Approximate values from a learned model for possibly hypothetical materials:

an ML model of a learned potential run on amorphous silicon aluminum tantalum oxynitride (Si0.73Al0.17Ta0.1O1.087N0.585) finished: volumetric mass density = 3.30 g/cm³
an ML model of a learned potential run on amorphous Se0.65Ta0.22Ge0.08As0.05 finished: volumetric mass density = 5.09 g/cm³
an ML model of a learned potential run on amorphous Tl8Ge15Se77 finished: volumetric mass density = 4.33 g/cm³
an ML model of a learned potential run on amorphous Ge18Se70Te12 finished: volumetric mass density = 4.24 g/cm³
an ML model of a learned potential run on amorphous Si0.42Y0.33Al0.16Ta0.09O1.8 finished: volumetric mass density = 3.94 g/cm³
an ML model of a learned potential run on amorphous Mg0.53Si0.37Ta0.1O1.52 finished: volumetric mass density = 3.46 g/cm³
an ML model of a learned potential run on amorphous Al0.4Mg0.39Si0.21O1.41 finished: volumetric mass density = 2.75 g/cm³
an ML model of a learned potential run on amorphous As32Sb5Te63 finished: volumetric mass density = 5.58 g/cm³
an ML model of a learned potential run on amorphous Se0.48Si0.28Te0.24 finished: volumetric mass density = 3.59 g/cm³
an ML model of a learned potential run on amorphous lanthanum silicon oxynitride (La0.7Si0.3O1.37N0.187) finished: volumetric mass density = 5.40 g/cm³
an ML model of a learned potential run on amorphous Sb24Si14Se62 finished: volumetric mass density = 4.32 g/cm³
an ML model of a learned potential run on amorphous Si48Y41Ti11 oxide finished: volumetric mass density = 3.68 g/cm³
an ML model of a learned potential run on amorphous Al0.45Si0.32Sr0.23O1.55 finished: volumetric mass density = 3.07 g/cm³
an ML model of a learned potential run on amorphous As20S28Si12Te40 finished: volumetric mass density = 4.05 g/cm³
an ML model of a learned potential run on amorphous silicon yttrium lanthanum oxynitride (Si0.66Y0.22La0.12O0.993N0.558) finished: volumetric mass density = 3.85 g/cm³
an ML model of a learned potential run on amorphous As60Ta40 oxynitride with 28% N finished: volumetric mass density = 5.50 g/cm³
an ML model of a learned potential run on amorphous Si62Y31Ta7 oxide finished: volumetric mass density = 3.56 g/cm³
an ML model of a learned potential run on amorphous Si54Sr27Y19 oxynitride with 36% N finished: volumetric mass density = 3.77 g/cm³
an ML model of a learned potential run on amorphous Se0.63Sb0.17Ge0.13As0.07 finished: volumetric mass density = 4.52 g/cm³
an ML model of a learned potential run on amorphous Ge10As6Sb84 finished: volumetric mass density = 5.68 g/cm³
an ML model of a learned potential run on amorphous aluminum silicon oxynitride (Al0.51Si0.49O0.946N0.532) finished: volumetric mass density = 2.81 g/cm³
an ML model of a learned potential run on amorphous Si58Sc25V13Al4 oxide finished: volumetric mass density = 2.67 g/cm³
an ML model of a learned potential run on amorphous Sb59Y41 oxynitride with 38% N finished: volumetric mass density = 5.21 g/cm³
an ML model of a learned potential run on amorphous Te0.75Se0.13Sb0.08Al0.04 finished: volumetric mass density = 5.62 g/cm³
an ML model of a learned potential run on amorphous Si54Ca37Ti9 oxide finished: volumetric mass density = 2.83 g/cm³
an ML model of a learned potential run on amorphous Se0.29Si0.22S0.19Ge0.18As0.12 finished: volumetric mass density = 3.33 g/cm³
an ML model of a learned potential run on amorphous Si63Ta37 oxide finished: volumetric mass density = 3.95 g/cm³
an ML model of a learned potential run on amorphous As0.57S0.43 finished: volumetric mass density = 3.40 g/cm³
an ML model of a learned potential run on amorphous Si90Y10 oxynitride with 10% N finished: volumetric mass density = 2.57 g/cm³
an ML model of a learned potential run on amorphous Si0.39Sr0.33Ta0.28O1.81 finished: volumetric mass density = 4.73 g/cm³
an ML model of a learned potential run on amorphous Se0.77Ga0.23 finished: volumetric mass density = 4.38 g/cm³
an ML model of a learned potential run on amorphous Se0.34As0.26Si0.24S0.16 finished: volumetric mass density = 3.09 g/cm³